Rough figures, taken from calculations and perturbed at random

A F_O substitution paired with Sc replacing a Hf atom in HfZrO4 [Pc] (an ordered alloy) was studied in approximate HSE06, where its binding energy (attraction positive) for F_O(+1) + Sc_Hf(-1) → F_O–Sc_Hf(0) equals 0.47 eV.

Within approximate HSE06, a nearest-neighbor pair of a H_i interstitial and a V_S vacancy in zinc-blende ZnS [F-43m] is found to have a binding energy of the pair in charge state +3 of -0.7 eV.

Within approximate HSE06, carbon at an oxygen site next to carbon in place of one oxygen atom in monoclinic ZrO2 (remark: C_O–C_O(+8) has rearranged away from the named sites; C_O–C_O(+8) may not be converged; C_O(+6) may not be converged; a level of C_O–C_O may be missing) is found to have a binding energy (positive if they attract) (Fermi level at the host's own trapped hole's level) of -10.07 eV.

Within approximate HSE06, the F_O substitutional defect next to F at a site normally held by O in cubic Sc2O3 is found to have a binding energy (positive if they attract) (between neutral defects) of 0.43 eV.

Within approximate HSE06, the O-on-N substitution and a single C atom replacing Ga on neighbouring sites in wurtzite GaN [P63mc] is found to have a binding energy associated with C_Ga(+1) + O_N(+1) → C_Ga–O_N(+2) of 0.48 eV.

The Mg_Hf-Sn_Hf pair in monoclinic HfO2 was studied in approximate HSE06, where its binding energy (positive if they attract) (Fermi level at mid-gap) equals 0.02 eV.

C substituting for Si next to Ge on the Si site in β-Si3N4 was studied in approximate HSE06, where its binding energy for all-neutral constituents equals -0.19 eV.

Within approximate HSE06, the nearest-neighbour configuration of Cl substituting for C and H at an interstitial site in 4H-SiC is found to have a binding energy (positive if they attract) (Cl_C(0) + H_i(-1) → Cl_C–H_i(-1)) of 1.01 eV.

Within approximate HSE06, Li on Al's site next to Y on Al's site in wurtzite AlN is found to have a binding energy associated with Li_Al(-1) + Y_Al(0) → Li_Al–Y_Al(-1) of 0.7 eV.

Within approximate HSE06, the O_S-Ti_Mo complex in molybdenite (MoS2) [P63/mmc] is found to have a complex binding energy, O_S(0) + Ti_Mo(-2) → O_S–Ti_Mo(-2) of 0.53 eV.

Within approximate HSE06, the nearest-neighbour configuration of the N-on-As substitution and Cu substituting for Ga in zinc-blende GaAs [F-43m] is found to have a stabilization energy of the pair in Cu_Ga(-2) + N_As(0) → Cu_Ga–N_As(-2) of 0.24 eV.

A nearest-neighbor pair of a Na atom occupying a Sn site and substitutional F on the O sublattice in litharge-type SnO was studied in approximate HSE06, where its neutral complex dissociation energy equals 1.41 eV.